A fitted model's guesses:

We ran ML-r2SCAN meta-GGA on Ag₂AuGa in P4/mmm, tetragonal and found that its Re(ε) at 633 nm is -19.4.

When CaGa₂O₄ (calcium gallate) in Fddd, orthorhombic is calculated with ML-r2SCAN meta-GGA, the vibrational Helmholtz energy A_vib at 200 K is 56.2 meV per atom.

When Fr₂NaGaF₆ in R3̄m, rhombohedral is calculated with ML-r2SCAN meta-GGA, the hole effective mass mh* in the (001) plane is 15.3 m0.

We ran ML-r2SCAN shifted to the HSE06 gap on Li3GaGeO5 in Pna21 and found that its Abbe's number is 51.4.